compound & functional & remark & electron barrier from the first layer into the second [eV] \\
\hline
LaAlO₃/CaSnO₃ heterostructure, coherently strained to (001)-oriented SrTiO₃ & an ML model of a dielectric-dependent hybrid + spin-orbit coupling & this method failed a lab check & -0.99 \\
LaScO₃/BaTi₀.₅Sn₀.₅O₃ heterostructure, coherently strained to (001)-oriented Ba₀.₅Pb₀.₅Sn₀.₅Ti₀.₅O₃ & an ML model of a dielectric-dependent hybrid + spin-orbit coupling & this method failed a lab check & -1.53 \\
PbTi₀.₇₅Zr₀.₂₅O₃/BiInO₃ heterostructure, coherently strained to (001)-oriented Ba₀.₅Pb₀.₅TiO₃ & an ML model of a dielectric-dependent hybrid + spin-orbit coupling & this method failed a lab check & 0.99 \\
BaHf0.5Sn0.5O3/KTaO3 on PrScO3(001) & an ML model of a dielectric-dependent hybrid + spin-orbit coupling & this method failed a lab check & -2.74 \\
CaSnO₃/SrSnO₃ heterostructure, coherently strained to (001)-oriented KNbO₃ & an ML model of a dielectric-dependent hybrid + spin-orbit coupling & this method failed a lab check & -0.25 \\
Ba0.5Sr0.5Zr0.25Hf0.75O3/SrSnO3 on SrHfO3(001) & an ML model of a dielectric-dependent hybrid + spin-orbit coupling & this method failed a lab check & -1.97 \\
CaSnO₃/LaScO₃ heterostructure, coherently strained to (001)-oriented KNbO₃ & an ML model of a dielectric-dependent hybrid + spin-orbit coupling & this method failed a lab check & 2.24 \\
BaTiO₃/Sr₀.₅Ca₀.₅Sn₀.₂₅Ti₀.₇₅O₃ heterostructure, coherently strained to (001)-oriented SrTiO₃ & an ML model of a dielectric-dependent hybrid + spin-orbit coupling & this method failed a lab check & 0.29 \\
LaIn₀.₅Sc₀.₅O₃/LaY₀.₅Sc₀.₅O₃ heterostructure, coherently strained to (001)-oriented SrSnO₃ & an ML model of a dielectric-dependent hybrid + spin-orbit coupling & this method failed a lab check & 0.11 \\
β-In₀.₂₅Al₀.₇₅GaO₃/β-Al₀.₅In₀.₂₅Ga₁.₂₅O₃ heterostructure, coherently strained to (010)-oriented β-Al₁.₂₅Ga₀.₇₅O₃ & an ML model of a dielectric-dependent hybrid + spin-orbit coupling & this method failed a lab check & -0.30 \\
β-Ga₂O₃/β-Al₁.₂₅In₀.₅Ga₀.₂₅O₃ heterostructure, coherently strained to (010)-oriented β-In₀.₂₅Ga₁.₇₅O₃ & an ML model of a dielectric-dependent hybrid + spin-orbit coupling & this method failed a lab check & 0.47 \\
β-Ga₁.₂₅Al₀.₇₅O₃/β-Al₀.₅In₀.₂₅Ga₁.₂₅O₃ heterostructure, coherently strained to (001)-oriented β-Al₂O₃ & an ML model of a dielectric-dependent hybrid + spin-orbit coupling & this method failed a lab check & -0.57 \\
Pb₀.₅Sr₀.₅SnO₃/NaSb₀.₇₅Ta₀.₂₅O₃ heterostructure, coherently strained to (001)-oriented K₀.₅Na₀.₅NbO₃ & an ML model of a dielectric-dependent hybrid + spin-orbit coupling & this method failed a lab check & -0.70 \\
Sr₀.₅Ba₀.₅TiO₃/NaSbO₃ heterostructure, coherently strained to (001)-oriented LSAT & an ML model of a dielectric-dependent hybrid + spin-orbit coupling & this method failed a lab check & -0.95 \\
Ba0.5Sr0.5Zr0.25Hf0.75O3/KTa0.25Nb0.75O3 on SrHfO3(001) & an ML model of a dielectric-dependent hybrid + spin-orbit coupling & this method failed a lab check & -2.48 \\
La₀.₅Y₀.₅Al₀.₅Sc₀.₅O₃/Ba₀.₅Sr₀.₅Hf₀.₇₅Ti₀.₂₅O₃ heterostructure, coherently strained to (001)-oriented KTa₀.₇₅Nb₀.₂₅O₃ & an ML model of a dielectric-dependent hybrid + spin-orbit coupling & this method failed a lab check & -1.98 \\